Predictions of a model fitted to DFT (not calculations).

When C substituting for P in P3Si2 (Pbcn) is calculated with ML-HSE06 (remark: further charges may be stable), the acceptor ionization energy (0/-1) is 0.38 eV. When N substituting for O in CMgO3 (R-3c) is calculated with ML-HSE06 (remark: further charges may be stable), the acceptor ionization energy (0/-1) is 3.51 eV. We ran ML-HSE06 on a N-on-Si antisite defect in sinoite (N2OSi2) (remark: further charges may be stable) and found that its acceptor ionization energy (0/-1) is 3.10 eV. When Mg substituting for In in CaIn2S4 (Cccm) is calculated with ML-r2SCAN with HSE06 band edges (remark: further charges may be stable), the acceptor ionization energy (0/-1) is 0.58 eV. When Li substituting for Zn in Cu2S2Se2SiZn (C2) is calculated with ML-HSE06 (remark: further charges may be stable), the acceptor ionization energy (0/-1) is 0.10 eV. When Li on Cd's site in Cu2CdSnS4 (I-42m) is calculated with ML-r2SCAN with HSE06 band edges (remark: further charges may be stable), the acceptor ionization energy (0/-1) is 0.04 eV. We ran ML-HSE06 on interstitial As in SrAlAsS6 (R3) (remark: further charges may be stable) and found that its acceptor ionization energy (0/-1) is 1.59 eV. We ran ML-HSE06 on Si on As's site in FeAs4 (C2221) (remark: further charges may be stable) and found that its acceptor ionization energy (0/-1) is 0.36 eV. When a N self-interstitial in Al8As7N (F-43m) is calculated with ML-HSE06 (remark: further charges may be stable), the acceptor ionization energy (0/-1) is 0.64 eV. We ran ML-r2SCAN+rVV10 with HSE06 band edges on Li substituting for Cd in CdHg2MgS4 (I-42m) (remark: further charges may be stable) and found that its acceptor ionization energy (0/-1) is 0.22 eV. When N on Te's site in Bi2Mg8Te5 (I-4m2) is calculated with ML-r2SCAN with HSE06 band edges (remark: further charges may be stable), the acceptor ionization energy (0/-1) is 0.13 eV. When a Pb-on-Sb antisite defect in BiO6PbSb (P-31c) is calculated with ML-HSE06 (remark: further charges may be stable), the acceptor ionization energy (0/-1) is 0.19 eV. We ran ML-DD-RSH-CAM on Mg on In's site in Ag2In2Se3S (C2) (remark: further charges may be stable) and found that its acceptor ionization energy (0/-1) is 0.09 eV. When Co substituting for Al in AlK2LaSe4 (I-4) is calculated with ML-r2SCAN with HSE06 band edges (remark: further charges may be stable), the acceptor ionization energy (0/-1) is 1.19 eV. We ran ML-r2SCAN+rVV10 with HSE06 band edges on C on As's site in As2Te3 (C2/m) (remark: further charges may be stable) and found that its acceptor ionization energy (0/-1) is 0.11 eV. We ran ML-HSE06 on Cl on S's site in RuPS (P21/c) (remark: further charges may be stable) and found that its acceptor ionization energy (0/-1) is 0.96 eV.